Surrogate-model predictions

Within ML-predicted r2SCAN+rVV10, a film of Hf$_{3}$Si$_{2}$(111) on CuAl$_{2}$(101) is found to have a work of interfacial separation of 3.1 J/m².
P6/mmm YCu5(10-10) on Fm-3m La(111) was studied in ML-predicted r2SCAN+rVV10, where its work of interfacial separation equals 2.5 J/m².